Every entry in this file is a machine-learned estimate of what the listed functional would return, not a calculated or measured result. Some random noise has been added.

Checked the ML-r2SCAN+rVV10 work of separation after relaxation for an overlayer of Au(111) on Mo-ended A15-type Mo3Si(001) with N at a coverage of 0.40 ML at the buried interface (remark: this method has passed no lab check, and failed one on pairs that react) and got 1.5 J/m2.
For the Cu(111)/V2O5(001) (shcherbinaite structure) interface after the addition of P at 0.14 monolayer coverage (remark: not checked against measurements), we find the ML-r2SCAN relaxed work of adhesion to be about 0.45 J/m².
Within ML-r2SCAN, the work of separation (relaxed separated slabs minus the joined interface, per unit area, with the impurity on its preferred side) for a layer of Al(001) on a substrate of B-ended AlB2(0001) (aluminium diboride structure) with 5.4e14 H atoms per square centimetre sandwiched between them (remark: not checked against measurements) comes to 1.6 J/m2.
The impurity-modified work of separation obtained with ML-r2SCAN+rVV10 for Pd(111) in contact with MoO2(-101) (tugarinovite structure) across an interface containing H at 0.38 monolayer coverage (remark: this method has passed no lab check, and failed one on pairs that react) is 0.8 J/m2.
Density functional theory with ML-r2SCAN puts the relaxed separation energy per unit area for a layer of Ni(111) on a substrate of corundum-type Ga2O3(0001) with B at 0.46 monolayer coverage sandwiched between them (remark: not checked against measurements) at about 2.7 J/m².
ML-r2SCAN puts the separation energy per unit area (after relaxation, impurity kept on the side that minimizes the energy) for Nb(110) in contact with LaScO3(010) (orthorhombic perovskite structure) across an interface containing Zr at a dose of 1.1e15 cm^-2 (remark: not checked against measurements) at 1.98 J/m2.
ML-r2SCAN+rVV10 predicts the relaxed film-substrate work of separation for a layer of Pd(001) on a substrate of CrB-type VB(101) with B at an areal density of 8.9 nm^-2 sandwiched between them (remark: this method has passed no lab check, and failed one on pairs that react) to be about 4.0 J/m2.
Modelling Ba(110)/Y-ended YB2(11-21) (aluminium diboride structure) with Cr at an areal density of 5.8 nm^-2 between film and substrate (remark: this method has passed no lab check, and failed one on pairs that react) with ML-r2SCAN+rVV10, one finds that the separation energy per unit area (after relaxation, impurity kept on the side that minimizes the energy) is about 1.5 J/m².
ML-r2SCAN puts the relaxed adhesion energy (work per area to split the interface, minimized over which surface keeps the impurity) for Mg(0001) on Ti-ended 211 MAX-type Ti2AlN(0001) with B at 8.1 atoms per nm² where the two meet (remark: not checked against measurements) at 2.74 J/m².
ML-r2SCAN | Al(111) on B-ended HfB2(0001) (aluminium diboride structure) with C impurities at 3.4e14 cm⁻² where the two meet (remark: not checked against measurements) | relaxed work of separation (impurity left on the energetically preferred surface) | about 2.32 J/m²
Density functional theory with ML-r2SCAN+rVV10 puts the relaxed work of separation (cost per unit area of detaching the film, with the impurity on the more favourable face) for Zn(0001) in contact with NbB(111) (CrB structure) across an interface containing Ti at an areal density of 8.5 nm^-2 (remark: this method has passed no lab check, and failed one on pairs that react) at 2.9 J/m2.
The ML-r2SCAN+rVV10 data give the work of separation after relaxation for NiAl(110)/FeSi-type CoSi(001) with 2/3 ML of B between film and substrate (remark: this method has passed no lab check, and failed one on pairs that react) as about 2.78 J/m2.
